At the ML-r²SCAN level, YLuBi4BrClO8 (#15) shows a total (electronic + ionic) dielectric constant of 26.5. At the ML-r2SCANh level, Zn3P2O8 (Cmce) shows a total (electronic + ionic) dielectric constant of 10.8. According to ML-r2SCAN and r2SCAN+rVV10, CsYP2Se7 (#5) has a total (electronic + ionic) dielectric constant of 8.9. According to ML-r2SCAN and r2SCAN+rVV10, K3La2AcSe6 (#12) has a total (electronic + ionic) dielectric constant of 11.4. According to ML-HSEsol, Tl2InTaS5 (#62) has a total (electronic + ionic) dielectric constant of 37.8. According to ML-r²SCAN, Ac2Pd2O7 (#227) has a total (electronic + ionic) dielectric constant of 19.4. According to ML-r2SCAN0, Ba3Lu4O9 (#10) has a total (electronic + ionic) dielectric constant of 20.9. According to ML-r2SCAN+U and HSE06, MgGaCrO4 (#91) has a total (electronic + ionic) dielectric constant of 8.7. At the ML-r2SCAN and r2SCAN+rVV10 level, Co5FeS8 (#216) shows a total (electronic + ionic) dielectric constant of 15.6. According to ML-r2SCAN+rVV10 and HSE06, lithium hexachlorozirconate (#148) has a total (electronic + ionic) dielectric constant of 7.6. At the ML-r2SCAN+U and HSE06 level, RbGdNiO3 (#63) shows a total (electronic + ionic) dielectric constant of 11.5. At the ML-r²SCAN level, Sr3GeO5 (#215) shows a total (electronic + ionic) dielectric constant of 11.3. According to ML-r²SCAN, Na5TeO4I (Cmc21) has a total (electronic + ionic) dielectric constant of 7.4. According to ML-PBEsol+U, Cs2CdBr2F2 (#139) has a total (electronic + ionic) dielectric constant of 7.7. According to ML-r²SCAN, MgZr2O2(AsO4)2 (#14) has a total (electronic + ionic) dielectric constant of 10.9. According to ML-PBEsol+U, erbium oxysulphide (#164) has a total (electronic + ionic) dielectric constant of 13.3. At the ML-r²SCAN level, Ga16CoPtO16 (R3m) shows a total (electronic + ionic) dielectric constant of 10.9. At the ML-r2SCAN and HSE06 level, copper(I) tetrathiophosphate (#21) shows a total (electronic + ionic) dielectric constant of 9.3. According to ML-r2SCAN and r2SCAN+rVV10, Hf2Se3Te (P-3m1) has a total (electronic + ionic) dielectric constant of 32.7. At the ML-r²SCAN level, NaY(TeO3)Cl2 (#2) shows a total (electronic + ionic) dielectric constant of 8.8. At the ML-r2SCAN and HSE06 level, Sr2LaCu2GaO7 (Ima2) shows a total (electronic + ionic) dielectric constant of 14.5. According to ML-r2SCAN and r2SCAN+rVV10, BPSe2O2 (#16) has a total (electronic + ionic) dielectric constant of 5.55. According to ML-r2SCAN+U, with HSE06's ε∞, Fe4B6O13 (#121) has a total (electronic + ionic) dielectric constant of 7.8. At the ML-r2SCAN0 level, MnV8Zn7O28 (#11) shows a total (electronic + ionic) dielectric constant of 11.7.